Estimated by a model fitted to DFT

| Formula | Method | Remark | Work of separation [J/m²] |
|---|---|---|---|
| P6$_{3}$/mmc Tl(0001)/Fm-3m Pb(100) | ML-r2SCAN+rVV10 | - | 0.8 |
| Pnma Cr$_{3}$C$_{2}$(001)/P4$_{2}$/n Hf$_{3}$Ge(100) | ML-r2SCAN+rVV10 | - | 4.4 |
| R-3c Ni$_{3}$C(10-14)/Fm-3m Pd(111) | ML-r2SCAN+rVV10 | - | 3.5 |
| Fddd TiSi2(010) on Pm-3m MgAg(110) | ML-r2SCAN+rVV10 | - | 1.9 |
| P-3m1 PtSe$_{2}$(0001)/Cmcm YSi(010) | ML-r2SCAN+rVV10 | - | 1.5 |
| Im-3m Ta(110)/Pm-3m ScAl$_{3}$(110) | ML-r2SCAN+rVV10 | - | 3.5 |
| Cmcm BaPd(111)/P6$_{3}$/mmc Zr$_{2}$N$_{2}$S(0001) | ML-r2SCAN+rVV10 | this method failed a lab check: work of separation | 1.2 |
| Fm-3m DyH$_{2}$(111)/F-43m SiC(111)B | ML-r2SCAN+rVV10 | this method failed a lab check: work of separation | 3.2 |
| Fm-3m Pd(110) on P6/mmm BaAg5(0001) | ML-r2SCAN+rVV10 | - | 2.9 |
| Pm-3n Mo$_{3}$Ga(110)/P6/mmm MgB$_{2}$(10-11) | ML-r2SCAN+rVV10 | - | 4 |
| P6$_{3}$/mmc C(0001)/Fm-3m Xe(100) | ML-r2SCAN+rVV10 | this method failed a lab check: work of separation | 0.2 |
| Fm-3m CoSi2(111) on Pnnm CuSe2(101) | ML-r2SCAN+rVV10 | - | 1.3 |
| I4/mmm Ca$_{4}$Sb$_{2}$O(001)/P2/c MgWO$_{4}$(11-1) | ML-r2SCAN+rVV10 | - | 0.6 |
| I-4 Zr3Te(101) on P-3m1 Tm2O2S(0001) | ML-r2SCAN+rVV10 | this method failed a lab check: work of separation | 1.9 |
| Im-3m W(110)/P-3m1 Ge$_{2}$Sb$_{2}$Te$_{5}$(0001) | ML-r2SCAN+rVV10 | this method failed a lab check: work of separation | 1.9 |
| Pm-3m BaMoO3(100) on Fm-3m NiO(100) | ML-r2SCAN+rVV10 | this method failed a lab check: work of separation | 2.7 |
| Fd-3m SrPd$_{2}$(111)/Im-3m Mo(100) | ML-r2SCAN+rVV10 | - | 2.6 |
| R-3m LaCuO$_{2}$(01-12)/I-42d CdGeAs$_{2}$(100) | ML-r2SCAN+rVV10 | - | 0.9 |
| Fd-3m ZnRh$_{2}$O$_{4}$(100)/I4/mmm Ba$_{3}$In$_{2}$O$_{6}$(001) | ML-r2SCAN+rVV10 | - | 1.8 |
| P6/mmm ThNi$_{2}$(0001)/Fm-3m Co$_{2}$MnSn(111) | ML-r2SCAN+rVV10 | - | 4.9 |
| Pnma PdGe(101)/P4$_{2}$/mnm SnO$_{2}$(100) | ML-r2SCAN+rVV10 | this method failed a lab check: work of separation | 1.1 |
| C2/c Ba$_{2}$ZnO$_{3}$(001)/P4/nmm LaOBr(001) | ML-r2SCAN+rVV10 | - | 0.4 |
| P-3m1 PdTe$_{2}$(0001)/P6$_{3}$22 Ni$_{3}$N(0001) | ML-r2SCAN+rVV10 | - | 2.4 |
| I4/mmm TiGa$_{3}$(101)/I4/mmm TiAl$_{3}$(001) | ML-r2SCAN+rVV10 | - | 3 |